Approximate values from a learned model for materials that may not exist (not calculations)

HfThMn2Se3S3 (#148), (0001) surface by ML-r2SCAN+U → ionisation energy 6.22 eV
strontium bismuth niobate (SrBi2Nb2O9) (#36), (1 0 0) surface by ML-r2SCAN → ionisation energy 7.57 eV
KCuTe (#194), (11-24) surface by ML-r2SCAN+rVV10 → ionisation energy 3.64 eV
In4HCl7 (#88), (0 0 1) surface by ML-r2SCAN → ionisation energy 6.77 eV
Na3GdI2Br4 (#14), (0 1 0) surface by ML-r2SCAN → ionisation energy 6.65 eV
Ga3AsTe3 (Cm), (310) surface by ML-r2SCAN → ionisation energy 5.18 eV
Sm3CuSiS7 (#173), (10-10) surface by ML-r2SCAN+rVV10 (remark: 4f levels left out) → ionisation energy 5.68 eV
Ra2PbTiO6 (#99), (2 1 1) surface by ML-r2SCAN → ionisation energy 5.26 eV
Rb6SbAsO6 (#198), (1 0 0) surface by ML-r2SCAN → ionisation energy 2.85 eV
KAl2GeAs (P-3m1), (01-12) surface by ML-r2SCAN → ionisation energy 3.41 eV
PdSiSe4 (#4), (1 0 -2) surface by ML-r2SCAN+D4 → ionisation energy 5.56 eV
CsMgCl3 (P63/mmc), (10-10) surface by ML-r2SCAN+rVV10 → ionisation energy 6.53 eV